Estimates, from a fitted model

Columns: ML-estimated highest phonon frequency [wavenumbers]; ML-estimated Debye characteristic temperature [kelvin]; ML-estimated mean atomic volume [Å³/atom]; ML-estimated point of fusion [K]; ML-estimated α_L [10⁻⁶/K]
AgHoAs2 = 203 255 20.1 1400 14.3
CaRbBr3 = 207 161 35.0 970 33.7
CsHgBi3Te3Cl6 = 263 144 32.0 760 23.0
Fe0.64Ca0.36MnO3 = 675 577 10.03 1700 10.3
ZnO4Cu = 825 429 10.76 980 11.2
DySrS3 (No. 12) = 351 272 24.7 1700 12.0
Cs2TeC2 = 1468 128 33.5 910 24.2
V0.76Ta1.24SB = 658 476 12.84 2400 7.7